Calculated results with some random noise added

Q: What does approximate HSE06 hybrid DFT give for Hf on In's site next to Mg on Zn's site in InGaZnO4 in P2/m (an ordered alloy)?
A: The complex binding energy (positive means attraction) for neutral pair from neutral constituents is 0.29 eV.

Q: What does approximate HSE06 hybrid DFT give for a hydrogen–silicon defect pair (H_i–Si_B) in cubic boron monoarsenide?
A: The complex binding energy (positive means attraction) for Si_B⁺¹ + H_i⁻¹ -> (Si_B–H_i)⁰ is 0.75 eV.

Task: estimate the approximate HSE06 hybrid DFT result for a tin–platinum defect pair (Sn_Si–Pt_Si) in Si (elemental silicon).
Answer: complex binding energy (positive means attraction) for n-type limit, E_F = E_c -0.1 eV

Task: estimate the approximate HSE06 hybrid DFT result for a vacancy–tantalum defect pair (V_O–Ta_Zr) in m-zirconium oxide.
Answer: complex binding energy (positive means attraction) for Ta_Zr⁰ + V_O⁻¹ -> (Ta_Zr–V_O)⁻¹ 0.83 eV